{"compound": "amorphous Ge0.9La0.1O1.05 on GaN", "method": "ML-r2SCAN with hybrid band edges", "remark": "a learned potential made the glass; this method failed a lab check", "conduction-band offset ΔEc (barrier for electrons) [eV]": 0.94}
{"compound": "trigonal Ba9Ca17MnO27", "space_group": "P3m1", "method": "ML-r2SCAN0", "formation enthalpy [eV/atom]": -2.95}
{"compound": "cubic Sm2Mn2O7 (211) surface", "space_group": "Fd-3m", "method": "ML-r2SCAN+U+rVV10", "remark": "4f levels left out", "E_vac − E_VBM [eV]": 5.11}
{"compound": "amorphous CaO-B2O3 (25 mol% B2O3, balance CaO)", "method": "ML-r2SCAN+rVV10", "remark": "a learned potential made the glass", "elastic modulus [GPa]": 67}